Estimates from a network trained on simulations for possibly hypothetical materials (not first-principles results)

formula	theory	remark	formation energy [eV/atom]
P24Se76 glass	ML-r²SCAN+rVV10	a learned potential made the glass	0.03